Learned estimates of DFT results for real and hypothetical materials (not first-principles results)

According to ML-r2SCAN+rVV10, monoclinic C4H12N6 (P2_1/c) has an effective mass of holes of 4.6 m_0.

According to ML-r2SCAN+rVV10, monoclinic Fr2(OH)I (P2_1/m) has an effective mass of holes of 3.5 m_0.

According to ML-r2SCAN, rhombohedral Na3RhO6 (R-3) has an effective mass of holes of 10.0 m_0.

According to ML-r2SCAN+U, Fe8VO12 (P21/m) has an effective mass of holes of 10.1 m_0.

According to ML-r2SCAN, monoclinic KPd(SO4)2 (C2/m) has an effective mass of holes of 4.3 m_0.

According to ML-r2SCAN, monoclinic Li5ScO4 (P2/m) has an effective mass of holes of 1.97 m_0.

At the ML-r2SCAN+rVV10 level, BaSnTe2 (P21/c) shows an effective mass of holes of 0.72 m_0.

According to ML-r2SCAN, Ce2O(PO4)2 (Cmce) has an effective mass of holes of 3.7 m_0.

At the ML-r2SCAN+rVV10 level, monoclinic CuMnInSe3 (Cm) shows an effective mass of holes of 0.95 m_0.

At the ML-r2SCAN+U level, monoclinic NiSn(BO3)2 (P2/c) shows an effective mass of holes of 4.7 m_0.

At the ML-r2SCAN+rVV10 level, orthorhombic Cs4AuBr3 (Cmmm) shows an effective mass of holes of 4.0 m_0.

According to ML-r2SCAN, tetragonal YRuO4 (I4_1/a) has an effective mass of holes of 4.8 m_0.

At the ML-r2SCAN level, monoclinic BaZr(AsO4)2 (C2/m) shows an effective mass of holes of 3.9 m_0.

At the ML-r2SCAN+rVV10 level, rhombohedral ZrHSeBr (R3m) shows an effective mass of holes of 0.84 m_0.

According to ML-r2SCAN, monoclinic Mg4HfTi5O16 (Cm) has an effective mass of holes of 4.0 m_0.

At the ML-r2SCAN+rVV10 level, C8F8Cl4N4Np (Cmce) shows an effective mass of holes of 11.8 m_0.